At the ML-DFT-r2SCAN level, the (10-11) surface of CrGe2 [P6222] shows a direction-averaged surface stress (tensile positive) of 1.33 N/m. At the ML-DFT-r2SCAN level, the (0001) surface of MgAgP [P-62m] shows a direction-averaged surface stress (tensile positive) of -0.46 N/m. At the ML-DFT-r2SCAN level, SmCo2Re6P2N2(102) surface [I-42m] shows a direction-averaged surface stress (tensile positive) of 2.00 N/m. At the ML-DFT-r2SCAN level, SrZr(PO4)2(100) surface [P-1] shows a direction-averaged surface stress (tensile positive) of 0.61 N/m. According to ML-DFT-r2SCAN, Rb3HoF6(100) surface [Fm-3m] has a direction-averaged surface stress (tensile positive) of 0.14 N/m. According to ML-r2SCAN+U, Mg2Ge3O8(11-20) surface [P63mc] has a direction-averaged surface stress (tensile positive) of 0.60 N/m. According to ML-DFT-r2SCAN, the (10-10) surface of BaZn(SiO3)Cl2 [P63/m] has a direction-averaged surface stress (tensile positive) of 0.34 N/m. At the ML-DFT-r2SCAN level, the (01-1) surface of Ca9Nb7O24 [P-1] shows a direction-averaged surface stress (tensile positive) of 0.78 N/m. At the ML-DFT-r2SCAN level, YNi2Pd2(001) surface [I4/mmm] shows a direction-averaged surface stress (tensile positive) of 0.98 N/m. According to ML-DFT-r2SCAN, Sc2ZrSO8(010) surface [Cmmm] has a direction-averaged surface stress (tensile positive) of 1.57 N/m. According to ML-r2SCAN+rVV10, ordered Cd0.75Mg0.25Te(001) surface [I-42m] has a direction-averaged surface stress (tensile positive) of 0.07 N/m. At the ML-r2SCAN+rVV10 level, the (114) surface of Si2PSe6 [I-4m2] shows a direction-averaged surface stress (tensile positive) of 0.12 N/m. According to ML-r2SCAN+rVV10, TbTiSb(110) surface [I4/mmm] has a direction-averaged surface stress (tensile positive) of 0.94 N/m. At the ML-DFT-r2SCAN level, Zn2SnWO6(001) surface [C2/m] shows a direction-averaged surface stress (tensile positive) of -0.34 N/m. According to ML-DFT-r2SCAN, SrBH5(001) surface [Pnma] has a direction-averaged surface stress (tensile positive) of 0.26 N/m. According to ML-r2SCAN+U, MnGe(YO3)2(11-20) surface [R-3] has a direction-averaged surface stress (tensile positive) of 1.68 N/m. At the ML-DFT-r2SCAN level, Sc3PSe2(011) surface [Immm] shows a direction-averaged surface stress (tensile positive) of 0.95 N/m. According to ML-r2SCAN+rVV10, SrPd2Hf2(101) surface [P4/nmm] has a direction-averaged surface stress (tensile positive) of 1.23 N/m. According to ML-DFT-r2SCAN, ScTa4B6(010) surface [Cmmm] has a direction-averaged surface stress (tensile positive) of 3.35 N/m. At the ML-DFT-r2SCAN level, WB(001) surface [Cmcm] shows a direction-averaged surface stress (tensile positive) of 4.29 N/m. At the ML-DFT-r2SCAN level, NiGeN2(110) surface [I-42d] shows a direction-averaged surface stress (tensile positive) of 0.54 N/m. According to ML-DFT-r2SCAN, the (10-10) surface of Sr3ZnO4 [R-3c] has a direction-averaged surface stress (tensile positive) of -0.38 N/m. At the ML-r2SCAN+rVV10 level, C2H5KN3O3PS2(11-1) surface [P-1] shows a direction-averaged surface stress (tensile positive) of 0.14 N/m. At the ML-r2SCAN+rVV10 level, Sn5S6(0001) surface [R-3m] shows a direction-averaged surface stress (tensile positive) of 0.19 N/m.